amorphous Hf0.41B0.24Zr0.24Si0.11OxNy (N/(N+O) = 0.45); ML-r²SCAN+rVV10 (remark: a learned potential made the glass); dens. 6.68 g/cm^3
amorphous Te46Ge34Se20; ML-r²SCAN+rVV10 (remark: a learned potential made the glass); dens. 5.08 g/cm^3
amorphous Y2O3-SiO2 (39.9 mol% Y2O3, balance SiO2); ML-r²SCAN+rVV10 (remark: a learned potential made the glass); dens. 4.14 g/cm^3
amorphous TeO2-Nb2O5-WO3 (20.5 mol% Nb2O5 and 19.3 mol% WO3, balance TeO2); ML-r²SCAN+rVV10 (remark: a learned potential made the glass); dens. 5.28 g/cm^3
amorphous MgO-doped ZrO2 (18 mol% MgO); ML-r²SCAN+rVV10 (remark: a learned potential made the glass); dens. 5.20 g/cm^3
amorphous In82Mg18 oxide; ML-r²SCAN+rVV10 (remark: a learned potential made the glass); dens. 6.40 g/cm^3
amorphous Al0.34Si0.32B0.26La0.08OxNy (N/(N+O) = 0.2); ML-r²SCAN+rVV10 (remark: a learned potential made the glass); dens. 2.99 g/cm^3
amorphous Hf60Si40 oxide; ML-r²SCAN+rVV10 (remark: a learned potential made the glass); dens. 6.41 g/cm^3
amorphous Ta64B20Sn16; ML-r2SCAN meta-GGA (remark: a learned potential made the glass); dens. 13.77 g/cm^3
amorphous Zr0.65Te0.35O2; ML-r²SCAN+rVV10 (remark: a learned potential made the glass); dens. 5.36 g/cm^3
amorphous ZnO-MgO-Al2O3 (23.8 mol% MgO and 8.1 mol% Al2O3, balance ZnO); ML-r²SCAN+rVV10 (remark: a learned potential made the glass); dens. 4.53 g/cm^3
amorphous Al2O3-SrO-TiO2 (38.9 mol% Al2O3 and 16.7 mol% TiO2, balance SrO); ML-r²SCAN+rVV10 (remark: a learned potential made the glass); dens. 3.58 g/cm^3
amorphous La0.53Hf0.31Ba0.16OxNy (N/(N+O) = 0.32); ML-r²SCAN+rVV10 (remark: a learned potential made the glass); dens. 6.89 g/cm^3
amorphous Sc2O3-doped ZrO2 (14.9 mol% Sc2O3); ML-r²SCAN+rVV10 (remark: a learned potential made the glass); dens. 5.15 g/cm^3
amorphous Pb54Bi22Nb14W10 oxide; ML-r²SCAN+rVV10 (remark: a learned potential made the glass); dens. 7.68 g/cm^3
amorphous In0.58Sn0.28Zn0.14O1.57; ML-r²SCAN+rVV10 (remark: a learned potential made the glass); dens. 6.68 g/cm^3
amorphous Ge31Si49Se20; ML-r²SCAN+rVV10 (remark: a learned potential made the glass); dens. 3.90 g/cm^3
amorphous Al0.8Si0.2OxNy (N/(N+O) = 0.31); ML-r²SCAN+rVV10 (remark: a learned potential made the glass); dens. 3.06 g/cm^3
amorphous Si35Ge37Te28; ML-r²SCAN+rVV10 (remark: a learned potential made the glass); dens. 4.55 g/cm^3
amorphous Zr0.57Hf0.31Ta0.12OxNy (N/(N+O) = 0.16); ML-r²SCAN+rVV10 (remark: a learned potential made the glass); dens. 7.24 g/cm^3
amorphous MgO-ZrO2-Nb2O5-HfO2 (19.7 mol% ZrO2, 9.8 mol% HfO2 and 9.3 mol% Nb2O5, balance MgO); ML-r²SCAN+rVV10 (remark: a learned potential made the glass); dens. 4.79 g/cm^3
amorphous Si0.89B0.11OxNy (N/(N+O) = 0.29); ML-r²SCAN+rVV10 (remark: a learned potential made the glass); dens. 2.42 g/cm^3
amorphous MgO-doped Li2O (21.4 mol% MgO); ML-r²SCAN+rVV10 (remark: a learned potential made the glass); dens. 2.40 g/cm^3
amorphous Li2O-doped La2O3 (17 mol% Li2O); ML-r²SCAN+rVV10 (remark: a learned potential made the glass); dens. 5.93 g/cm^3
amorphous Ga53Na32P12Al3 oxide; ML-r²SCAN+rVV10 (remark: a learned potential made the glass); dens. 3.85 g/cm^3
amorphous Hf82Ti10Ni8 oxide; ML-r²SCAN+rVV10 (remark: a learned potential made the glass); dens. 8.86 g/cm^3
amorphous Zn64Ge18Te14Ti4 oxide; ML-r²SCAN+rVV10 (remark: a learned potential made the glass); dens. 5.28 g/cm^3
amorphous La2O3/Ta2O5-doped HfO2 (4.3 mol% La2O3 and 3.8 mol% Ta2O5); ML-r²SCAN+rVV10 (remark: a learned potential made the glass); dens. 9.13 g/cm^3
Co58Nb28Fe9B5 glass; ML-r2SCAN meta-GGA (remark: a learned potential made the glass); dens. 8.65 g/cm^3
amorphous Zn70Sn18C12 oxide; ML-r²SCAN+rVV10 (remark: a learned potential made the glass); dens. 5.61 g/cm^3
amorphous Hf51Al28Zr12Ta9 oxide; ML-r²SCAN+rVV10 (remark: a learned potential made the glass); dens. 7.51 g/cm^3
amorphous Al38Ni37La25 oxide; ML-r²SCAN+rVV10 (remark: a learned potential made the glass); dens. 4.91 g/cm^3